# Properties predicted by machine learning for materials that may not exist

Sn₂AsF in P2₁/c, monoclinic, antisite As on the F sublattice (As_F) | ML-HSE06 (remark: further charges may be stable) | (0/-) acceptor level below the conduction band: 0.4 eV
P in Cmce, orthorhombic, Si at a substitutional site (Si_P) | ML-r2SCAN+rVV10 with HSE06 band edges (remark: further charges may be stable) | (0/-) acceptor level below the conduction band: 0.3 eV